Estimates for ideal, clean interfaces

Calculations on a rhombohedral PdCoO2(0001)/face-centered cubic aluminum(110) junction with ML-predicted r2SCAN+rVV10 yield a separation work of 4.94 J/m2.

Calculations on a MgCu2-type YNi2(100)/hexagonal YGa2(0001) junction with ML-predicted r2SCAN+rVV10 yield a separation work of 3.04 J/m2.

With ML-predicted r2SCAN+rVV10, we obtain for a hexagonal Zr5Al3C(10-10)/hexagonal molybdenum disulfide (0001) junction (remark: this method failed a lab check: work of separation) a separation work of 1.03 J/m2.

Calculations on a hexagonal YGa2(0001)/4H-CdBr2(0001) [4H polytype] junction with ML-predicted r2SCAN+rVV10 (remark: this method failed a lab check: work of separation) yield a separation work of 1.5 J/m2.

Calculations on a body-centered cubic tungsten(100)/tetragonal Sr4As2O(001) junction with ML-predicted r2SCAN+rVV10 (remark: this method failed a lab check: work of separation) yield a separation work of 1.55 J/m2.

With ML-predicted r2SCAN+rVV10, we obtain for a tetragonal dicobalt boride (101)/tetragonal niobium phosphide (001) junction a separation work of 4.82 J/m2.

With ML-predicted r2SCAN+rVV10, we obtain for Ni(111) on SrSnO3(001) (orthorhombic perovskite structure) (remark: this method failed a lab check: a work of adhesion's change between two substrates) an ideal work of separation (W_sep) of 1.95 J/m2.

With ML-predicted r2SCAN+rVV10, we obtain for nickel(001) on top of palladium silicide (0001) (remark: this method has passed no lab check, and failed one on pairs that react) an ideal work of separation (W_sep) of 3.52 J/m2.

Calculations on a monoclinic Cu6Sn5(001)/cubic cesium bromide (110) junction with ML-predicted r2SCAN+rVV10 (remark: this method failed a lab check: work of separation) yield a separation work of 0.5 J/m2.

Calculations on P6/mmm ZrB2(10-11) on Fm-3m LaBi(100) with ML-predicted r2SCAN+rVV10 yield a separation work of 2.01 J/m2.

With ML-predicted r2SCAN+rVV10, we obtain for an orthorhombic Y4C5(010)/tetragonal Ti5Te4(100) junction a separation work of 1.28 J/m2.

With ML-predicted r2SCAN+rVV10, we obtain for a cubic thorium mononitride (100)/titanium disilicide (021) (Cmcm) junction a separation work of 2.31 J/m2.

Calculations on a cubic ScPt3(110)/trirutile-type magnesium bismuthate (110) junction with ML-predicted r2SCAN+rVV10 (remark: this method failed a lab check: work of separation) yield a separation work of 4.03 J/m2.

Calculations on P63/mmc PtSb(10-10) on Pm-3m CoAl(110) with ML-predicted r2SCAN+rVV10 yield a separation work of 2.59 J/m2.

Calculations on a cubic trimolybdenum silicide (110)/tetragonal barium hydride iodide (001) junction with ML-predicted r2SCAN+rVV10 (remark: this method failed a lab check: work of separation) yield a separation work of 0.76 J/m2.

Calculations on a tetragonal dicobalt boride (211)/hexagonal chromium aluminum carbide (0001) junction with ML-predicted r2SCAN+rVV10 yield a separation work of 5.51 J/m2.